Compound & Functional & Segregation free energy at grain boundaries (ΔF$_{seg}$) [eV] \\
\hline
rhenium in tungsten at 800 K & ML-r²SCAN & -0.54 \\
Sr in Pd at 600 K & ML-r²SCAN & -1.07 \\
barium in cobalt at 850 K & ML-r²SCAN & -2.19 \\
hydrogen in ruthenium at 400 K & ML-r²SCAN & -0.53 \\
calcium in copper at 450 K & ML-r²SCAN & -1.41 \\
lithium in copper at 750 K & ML-r²SCAN & -0.23 \\
magnesium in iridium at 450 K & ML-r²SCAN & -0.45 \\
sulfur in ruthenium at 800 K & ML-r²SCAN & -1.63 \\